Rough figures, taken from calculations and perturbed at random

According to approximate HSE, the Al–Sn complex (Al_Si–Sn_Si) in α-quartz silica has a (0/+1) thermodynamic transition level above the valence band edge of 0.3 eV.
According to approximate HSE, Y on Al's site next to a vacancy of O in α-Al2O3 (R-3c) has a (-1/0) thermodynamic transition level above the valence band edge of 7.08 eV.
According to approximate HSE, the Al–La complex (Al_Hf–La_Hf) in ordered Hf₀.₅Zr₀.₅O₂ (Pc, no. 7) (long-range-ordered alloy) (remark: the host may rearrange around Al_Hf–La_Hf(+1); the host may rearrange around Al_Hf–La_Hf(0)) has a (0/+1) thermodynamic transition level above the valence band edge of 0.98 eV.
According to approximate HSE, the F–N complex (F_O–Nᵢ) in monoclinic hafnium oxide (remark: F_O–N_i can rearrange into a lower defect) has a (+3/+4) thermodynamic transition level above the valence band edge of 0.79 eV.
According to approximate HSE, Ti on Si's site next to interstitial N in 4H-SiC (P63mc) (remark: Ti_Si–N_i can rearrange into a lower defect) has a (+1/+2) thermodynamic transition level above the valence band edge of 0.3 eV.
According to approximate HSE, O on N's site next to Zr on Al's site in wurtzite AlN (P63mc) has a (-1/0) thermodynamic transition level above the valence band edge of 5.18 eV.